Compound	Functional	Remark	Predicted Tauc optical gap [eV]
amorphous Al85Ga15 oxynitride with 76% N	ML-r²SCAN with HSE06's shift	a learned potential made the glass; this method failed a lab check	3.69
amorphous Hf20.5Y15.4O64.1	ML-r²SCAN with HSE06's shift	a learned potential made the glass; this method failed a lab check	5.49
amorphous Si24K8Na6P2O60	ML-r²SCAN with HSE06's shift	a learned potential made the glass; this method failed a lab check	6.05
amorphous Hf38Al27Co24Zr11 oxide	ML-r²SCAN with HSE06's shift	a learned potential made the glass; this method failed a lab check	4.50
amorphous Sc57Mg32Al11 oxide	ML-r²SCAN with HSE06's shift	a learned potential made the glass; this method failed a lab check	5.48
amorphous Ta43Ti31Te26 oxide	ML-r²SCAN with HSE06's shift	a learned potential made the glass; this method failed a lab check	4.00
amorphous B26.6Si6.9Al5O61.4	ML-r²SCAN with HSE06's shift	a learned potential made the glass; this method failed a lab check	7.65
amorphous Si17.8La16Ca3.3O62.9	ML-r²SCAN with HSE06's shift	a learned potential made the glass; this method failed a lab check	6.23
amorphous Al14.8Hf11.4P8.3O65.6	ML-r²SCAN with HSE06's shift	a learned potential made the glass; this method failed a lab check	6.10
amorphous Al72Hf17Ba11 oxynitride with 13% N	ML-r²SCAN with HSE06's shift	a learned potential made the glass; this method failed a lab check	4.85
amorphous gallium-tellurium-selenium (47 at.% Ga, 12 at.% Te and 41 at.% Se)	ML-r²SCAN with HSE06's shift	a learned potential made the glass; this method failed a lab check	1.39
amorphous Ta18.3Pb12.8Hf3.5O65.5	ML-r²SCAN with HSE06's shift	a learned potential made the glass; this method failed a lab check	4.11
amorphous gallium-silicon-tellurium-selenium (16 at.% Ga, 17 at.% Si, 40 at.% Te and 27 at.% Se)	ML-r²SCAN with HSE06's shift	a learned potential made the glass; this method failed a lab check	1.25
amorphous silicon-antimony-sulfur (16 at.% Si, 13 at.% Sb and 71 at.% S)	ML-r²SCAN with HSE06's shift	a learned potential made the glass; this method failed a lab check	2.22
amorphous Ge10In9Se81	ML-r²SCAN with HSE06's shift	a learned potential made the glass; this method failed a lab check	1.46
amorphous W20.8P3.6B1.6O74	ML-r²SCAN with HSE06's shift	a learned potential made the glass; this method failed a lab check	3.96
amorphous Ta16.8Nb9Zr3.2O71	ML-r²SCAN with HSE06's shift	a learned potential made the glass; this method failed a lab check	4.39
amorphous titanium-phosphorus-selenium (70 at.% Ti, 8 at.% P and 22 at.% Se)	ML-r²SCAN with HSE06's shift	a learned potential made the glass; this method failed a lab check	2.96
amorphous Ge25Sn9Te45Se21	ML-r²SCAN with HSE06's shift	a learned potential made the glass; this method failed a lab check	0.56
amorphous Hf21.8Zr7.8La4.4O65.9	ML-r²SCAN with HSE06's shift	a learned potential made the glass; this method failed a lab check	5.34
amorphous Ta24S64Te12	ML-r²SCAN with HSE06's shift	a learned potential made the glass; this method failed a lab check	1.70
amorphous germanium-antimony-selenium (19 at.% Ge, 24 at.% Sb and 57 at.% Se)	ML-r²SCAN with HSE06's shift	a learned potential made the glass; this method failed a lab check	1.23
amorphous La37In28Zn23Co12 oxide	ML-r²SCAN with HSE06's shift	a learned potential made the glass; this method failed a lab check	3.39
amorphous antimony-tellurium-selenium (20 at.% Sb, 48 at.% Te and 32 at.% Se)	ML-r²SCAN with HSE06's shift	a learned potential made the glass; this method failed a lab check	0.68
amorphous tantalum-phosphorus-selenium (21 at.% Ta, 59 at.% P and 20 at.% Se)	ML-r²SCAN with HSE06's shift	a learned potential made the glass; this method failed a lab check	1.65
amorphous In17.1Ta16.4O66.6	ML-r²SCAN with HSE06's shift	a learned potential made the glass; this method failed a lab check	4.10
amorphous Ti21.9Ta9.8O68.3	ML-r²SCAN with HSE06's shift	a learned potential made the glass; this method failed a lab check	4.13
amorphous Ni87Lu13 oxide	ML-r²SCAN with HSE06's shift	a learned potential made the glass; this method failed a lab check	3.92
amorphous Al24.4La8.1Zr6.2O61.2	ML-r²SCAN with HSE06's shift	a learned potential made the glass; this method failed a lab check	5.74
amorphous Hf14.5Ba12.9Si6.9Zr6O43.6N16.1	ML-r²SCAN with HSE06's shift	a learned potential made the glass; this method failed a lab check	3.76
amorphous Zr95La5 oxynitride with 12% N	ML-r²SCAN with HSE06's shift	a learned potential made the glass; this method failed a lab check	3.89
amorphous germanium-silicon-tellurium (5 at.% Ge, 4 at.% Si and 91 at.% Te)	ML-r²SCAN with HSE06's shift	a learned potential made the glass; this method failed a lab check	0.55